Estimated by a model fitted to DFT

| compound | functional | remark | ideal work of separation [J m-2] |
|---|---|---|---|
| Mg2GeO4(111) (Fd-3m) with a Ca2SnO4(010) (Pbam) overlayer | ML-r²SCAN+rVV10 | - | 2.42 |
| Pd(110) (Fm-3m) with a Pd3Sn(110) (Pm-3m) overlayer | ML-r²SCAN+rVV10 | - | 4.13 |
| Ge(111) (Fd-3m) with an YZn(100) (Pm-3m) overlayer | ML-r²SCAN+rVV10 | this method failed a lab check: work of separation | 2.83 |
| In(101) on Ti2N(101) | ML-r²SCAN+rVV10 | this method has passed no lab check, and failed one on pairs that react | 2.45 |